Surrogate-model predictions

hexagonal LaGa₂ (0001) covered by cubic NbC (100) | surrogate r²SCAN+rVV10 | work of separation 1.99 J m⁻²
cubic ScPd₃ (110) covered by hexagonal Zr₅Al₃C (101̄0) | surrogate r²SCAN+rVV10 | work of separation 3.91 J m⁻²
P63/mmc RhTe(10-10) on Pnma GeS(100) | surrogate r²SCAN+rVV10 (remark: this method failed a lab check: work of separation) | work of separation 0.33 J m⁻²
Cmcm SrSn(111) on P6/mmm ScB2(10-11) | surrogate r²SCAN+rVV10 | work of separation 1.55 J m⁻²
orthorhombic IrGe (011) covered by tetragonal TiAl (101) | surrogate r²SCAN+rVV10 | work of separation 3.25 J m⁻²
monoclinic TiO (201̄) covered by orthorhombic PtGe₂ (110) | surrogate r²SCAN+rVV10 | work of separation 2.25 J m⁻²
cubic ThN (110) covered by cubic CoSi (110) | surrogate r²SCAN+rVV10 | work of separation 2.51 J m⁻²
cubic Nb (111) covered by rhombohedral Ti₈C₅ (0001) | surrogate r²SCAN+rVV10 | work of separation 4.35 J m⁻²